Within ML-r2SCAN+rVV10 with HSE06 band edges, the point defect N_Se in CaCuSe2TeY [Cmcm, No. 63] (remark: further charges may be stable) is found to have a trap level Et − Ev (-1/0) of 0.02 eV.